A fitted model's guesses for real and hypothetical materials.

crystal  space group  theory  result
B2SbP  P-4m2  ML-r2SCAN+rVV10  mean linear thermal expansion at 300 K 4.0 ppm/K
orthorhombic AlTaO₄ (aluminium tantalate)  Cmmm, orthorhombic  ML-r2SCAN, quasi-harmonic to first order  mean linear thermal expansion at 300 K by r2SCAN 5.1 10⁻⁶/K
monoclinic NiZn₂CaO₄  P2/m, monoclinic  ML-r2SCAN  mean linear thermal expansion at 300 K 12.7 ppm/K
tetragonal Ru₂Co₂Ga₄Zn₂Sr  I4/mmm, tetragonal  ML-r2SCAN  mean linear thermal expansion at 300 K 12.1 ppm/K
CdZn4S5  I-4  ML-r2SCAN+rVV10, quasi-harmonic to first order  mean linear thermal expansion at 300 K by r2SCAN 6.3 10⁻⁶/K
monoclinic AlGa₂B₃  C2/m, monoclinic  ML-r2SCAN, quasi-harmonic to first order  mean linear thermal expansion at 300 K by r2SCAN 11.3 10⁻⁶/K
triclinic Fe₂Li₆O₇  P1̄, triclinic  ML-r2SCAN, quasi-harmonic to first order  mean linear thermal expansion at 300 K by r2SCAN 19.0 10⁻⁶/K
tetragonal Ce₃SiN₄  I4/mcm, tetragonal  ML-r2SCAN, quasi-harmonic to first order  mean linear thermal expansion at 300 K by r2SCAN 9.0 10⁻⁶/K
Mg4O3(OH)2  P-3m1  ML-r2SCAN, quasi-harmonic to first order  mean linear thermal expansion at 300 K by r2SCAN 13.3 10⁻⁶/K
cubic Zn₄Te₃Se  P4̄3m, cubic  ML-r2SCAN+rVV10  mean linear thermal expansion at 300 K 8.1 ppm/K
triclinic Rb₆Li₄Ge₄PdS₁₄  P1, triclinic  ML-r2SCAN, quasi-harmonic to first order  mean linear thermal expansion at 300 K by r2SCAN 27.0 10⁻⁶/K
cubic GaRu  Pm3̄m, cubic  ML-r2SCAN  mean linear thermal expansion at 300 K 9.6 ppm/K
rhombohedral Au₅PdSn₄Tl₃Hf  R3, rhombohedral  ML-r2SCAN, quasi-harmonic to first order  mean linear thermal expansion at 300 K by r2SCAN 16.0 10⁻⁶/K
rhombohedral Ta₃ZrHf₇N₅  R3̄m, rhombohedral  ML-r2SCAN, quasi-harmonic to first order  mean linear thermal expansion at 300 K by r2SCAN 5.9 10⁻⁶/K
trigonal Ir₂Cu₂CaBa  P3m1, trigonal  ML-r2SCAN  mean linear thermal expansion at 300 K 11.2 ppm/K
tetragonal Sn₃TiGeAs₃  P4/nmm, tetragonal  ML-r2SCAN, quasi-harmonic to first order  mean linear thermal expansion at 300 K by r2SCAN 13.5 10⁻⁶/K
hexagonal GeS (germanium monosulfide)  P6₃/mmc, hexagonal  ML-r2SCAN  mean linear thermal expansion at 300 K 15.5 ppm/K
Tl2Ga4O9  P3c1  ML-r2SCAN, quasi-harmonic to first order  mean linear thermal expansion at 300 K by r2SCAN 7.9 10⁻⁶/K
C7H13IO5  C2  ML-r2SCAN  mean linear thermal expansion at 300 K 25.1 ppm/K
LuPO4  I41/amd  ML-r2SCAN  mean linear thermal expansion at 300 K 4.4 ppm/K
triclinic C₁₅H₁₁ClO  P1̄, triclinic  ML-r2SCAN  mean linear thermal expansion at 300 K 21.9 ppm/K
monoclinic Pb₂Ti₄N₇  Cm, monoclinic  ML-r2SCAN  mean linear thermal expansion at 300 K 8.1 ppm/K
triclinic C₁₀H₁₆O₄  P1̄, triclinic  ML-r2SCAN, quasi-harmonic to first order  mean linear thermal expansion at 300 K by r2SCAN 25.5 10⁻⁶/K
triclinic Bi₂YGd₆Sm₃O₁₈  P1̄, triclinic  ML-r2SCAN, quasi-harmonic to first order  mean linear thermal expansion at 300 K by r2SCAN 7.1 10⁻⁶/K
orthorhombic Mn₂Sc₆Np₂C₉  Cmcm, orthorhombic  ML-r2SCAN, quasi-harmonic to first order  mean linear thermal expansion at 300 K by r2SCAN 7.3 10⁻⁶/K
Pd16O7  P-1  ML-r2SCAN  mean linear thermal expansion at 300 K 9.4 ppm/K
monoclinic Au₇PdBi₂Ag₇In₂Y₂  C2/m, monoclinic  ML-r2SCAN, quasi-harmonic to first order  mean linear thermal expansion at 300 K by r2SCAN 17.9 10⁻⁶/K
CrReS2  P4/m  ML-r2SCAN, quasi-harmonic to first order  mean linear thermal expansion at 300 K by r2SCAN 9.9 10⁻⁶/K
rhombohedral Ni₃Sb₂RhS₈  R3̄m, rhombohedral  ML-r2SCAN, quasi-harmonic to first order  mean linear thermal expansion at 300 K by r2SCAN 9.6 10⁻⁶/K
orthorhombic Ag₃MgBa₄  Pmm2, orthorhombic  ML-r2SCAN, quasi-harmonic to first order  mean linear thermal expansion at 300 K by r2SCAN 19.6 10⁻⁶/K
tetragonal Zn₂GeS₄  I4̄2m, tetragonal  ML-r2SCAN+rVV10, quasi-harmonic to first order  mean linear thermal expansion at 300 K by r2SCAN 8.5 10⁻⁶/K
AlSi2  P6222  ML-r2SCAN  mean linear thermal expansion at 300 K 9.4 ppm/K